Rough figures, taken from calculations and perturbed at random

According to approximate HSE06, the nearest-neighbour configuration of Mg occupying one Hf site and one W atom in place of a host Hf atom in monoclinic HfO2 (remark: the host may rearrange around Mg_Hf–W_Hf(+2)) has a thermodynamic charge transition level (+2/0) from the valence band of 0.95 eV.
At the approximate HSE06 level, a complex of Ta substituting for Hf and a H interstitial in HfZrO4 (Pc) (an ordered alloy) (remark: some electrons of Ta_Hf–H_i(-5) may be the host's own; Ta_Hf–H_i(-5) may not be converged; some electrons of Ta_Hf–H_i(-6) may be the host's own; Ta_Hf–H_i(-6) may not be converged; the host may rearrange around Ta_Hf–H_i(-6)) shows a (-5/-6) level measured from the valence band maximum of 5.6 eV.
According to approximate HSE06, N on O's site in α-Al2O3 has a transition level above valence band (0/-1) of 3.15 eV.
According to approximate HSE06, a vacancy left by a missing C atom adjacent to a vacant Si site in 4H-SiC has an energy of the -1/-2 transition above the valence band top of 2.32 eV.
At the approximate HSE06 level, the H_i defect paired with Cl occupying one O site at nearest-neighbour distance in monoclinic ZrO2 shows a location of ε(0/-1) above the valence band edge of 5.22 eV.
At the approximate HSE06 level, Zn on the Si site next to a H_i interstitial in Si-I (remark: at or just beyond a band edge in HSE06) shows a ε(+1/0) − E_V of 0.58 eV.